Properties predicted by machine learning for materials that may not exist (not first-principles results):

With ML-r2SCAN+rVV10, we obtain for Pt3Sn(111)/B-terminated NbB2(0001) (remark: this method failed a lab check) an ideal work of separation (W_sep) of 2.97 J m-2.
With ML-r²SCAN, we obtain for the (010) facet of NaInW2O8 (space group P2/c) an E_vac − E_VBM of 7.42 eV.